{"formula": "Ti3SnO8", "sg": "P2", "xc": "ML-DFT-HSE06", "ε_∞": 5.23}
{"formula": "KBaMn4P2O13", "sg": "P-1", "xc": "ML-r2SCAN+U and HSE06", "ε_∞": 3.37}
{"formula": "LaScO3 (lanthanum scandium oxide)", "sg": "P6_3/mmc", "xc": "ML-DFT-HSE06", "ε_∞": 4.01}
{"formula": "CuCo(CN)4", "sg": "Cmcm", "xc": "ML-r2SCAN+rVV10 and HSE06", "ε_∞": 3.13}
{"formula": "RaTi3Si3O13", "sg": "P-1", "xc": "ML-HSE06, on the structure from r2SCANh", "optical dielectric constant ε_∞ calculated with HSE06": 3.67}
{"formula": "Ga2Si2O7", "sg": "Fd-3m", "xc": "ML-DFT-r2SCAN", "ε_∞": 3.79}
{"formula": "AgIrS2", "sg": "P2/c", "xc": "ML-DFT-r2SCAN", "ε_∞ (r2SCAN)": 11.9}
{"formula": "NiZnNbO5", "sg": "P2_1", "xc": "ML-DFT-HSE06", "ε_∞": 5.73}
{"formula": "HfSn3C8O24", "sg": "P2_1/c", "xc": "ML-DFT-r2SCAN", "ε_∞ (r2SCAN)": 2.82}
{"formula": "KInCl4", "sg": "Pnma", "xc": "ML-DFT-HSE06", "ε_∞": 2.55}
{"formula": "Ca6U2PaTl9Te18", "sg": "P-1", "xc": "ML-r2SCAN and r2SCAN+rVV10", "ε_∞": 9.4}
{"formula": "Cd3I2", "sg": "C2/m", "xc": "ML-DFT-HSE06", "ε_∞": 7.32}
{"formula": "K2BaV4O12", "sg": "P4/nbm", "xc": "ML-HSE06, on the structure from r2SCAN", "optical dielectric constant ε_∞ calculated with HSE06": 2.93}
{"formula": "Mg2TbTaO6", "sg": "P2_1/c", "xc": "ML-DFT-r2SCAN", "ε_∞ (r2SCAN)": 4.02}
{"formula": "PbAl2O4", "sg": "Cmcm", "xc": "ML-r2SCANh", "ε_∞": 3.53}
{"formula": "K2Li3Be5V5O20", "sg": "I-4", "xc": "ML-DFT-HSE06", "ε_∞": 2.89}
{"formula": "Bi2Te3 (dibismuth tritelluride)", "sg": "R-3m", "xc": "ML-DFT-r2SCAN", "ε_∞": 23.6}
{"formula": "Be2MoWO8", "sg": "Fmm2", "xc": "ML-r2SCAN+U and HSE06", "ε_∞": 4.32}
{"formula": "KInAs4", "sg": "Pnma", "xc": "ML-DFT-r2SCAN", "ε_∞ (r2SCAN)": 9.6}
{"formula": "K3Rb2Nb5O15", "sg": "P2_1/c", "xc": "ML-DFT-PBEsol", "ε_∞": 4.60}
{"formula": "HgAl2S4", "sg": "C2/c", "xc": "ML-DFT-HSE06", "ε_∞": 5.16}
{"formula": "Ag4(SO4)Se", "sg": "P2_13", "xc": "ML-DFT-HSE06", "ε_∞": 5.08}
{"formula": "CdInGaTe2Se2", "sg": "C2", "xc": "ML-r2SCAN and r2SCAN+rVV10", "ε_∞": 7.74}
{"formula": "KYS2", "sg": "R-3m", "xc": "ML-DFT-HSE06", "ε_∞": 4.32}